Machine-learning estimates, not calculations

With ML-predicted HSE06 hybrid DFT, we obtain for Fe on the Hf site next to In on the Hf site in orthorhombic HfO2 (hafnium dioxide) in Pca2_1 a binding energy for Fe_Hf• + In_Hf• -> (Fe_Hf-In_Hf)•• (isolated defects minus complex) of 0.16 eV.
Calculations on interstitial Ru diffusion in cubic BAs (boron arsenide) in F-43m (zinc-blende, charge state +2) with ML-predicted HSE06 hybrid DFT yield a migration barrier of 2.58 eV.
With ML-predicted HSE06 hybrid DFT, we obtain for Mg on the Ga site next to Sr on the Ga site in β-gallia in C2/m a binding energy for Mg_Ga′ + Sr_Ga′ -> (Mg_Ga-Sr_Ga)′′ (isolated defects minus complex) of -0.4 eV.
Calculations on Ba on Si's site next to Te on Si's site in diamond cubic Si in Fd-3m with ML-estimated HSE06 hybrid DFT (remark: shallow levels aren't counted) yield a (0/1+) CTL above the VBM of 0.49 eV.
Calculations on Cl on the O site next to In on the Al site in alpha-aluminium oxide with ML-estimated HSE06 hybrid DFT yield a binding energy for E_F at midgap (isolated defects minus complex) of 0.19 eV.
With surrogate HSE06 hybrid DFT, we obtain for S on As's site next to interstitial Mn in zinc-blende GaAs in F-43m (remark: shallow levels aren't counted) a (1+/2+) CTL above the VBM of 0.48 eV.
With ML-HSE06 hybrid DFT, we obtain for Ca on Ga's site next to interstitial Cu in wurtzite GaN in P63mc a binding energy for Ca_Ga′ + Cu_i•• -> (Ca_Ga-Cu_i)• (isolated defects minus complex) of 1.43 eV.
Calculations on Ga on the O site next to Lu on the Hf site in monoclinic ordered Hf0.5Zr0.5O2 in Pc (ordered alloy structure) with surrogate HSE06 hybrid DFT yield a binding energy for Ga_O× + Lu_Hf′ -> (Ga_O-Lu_Hf)′ (isolated defects minus complex) of 0.23 eV.